ML-r2SCAN+rVV10 predicts that a Ni(100) [Fm-3m]/ZnO(10-10) [P63mc] junction (remark: this method failed a lab check) has an ideal work of separation of 2.20 J/m^2.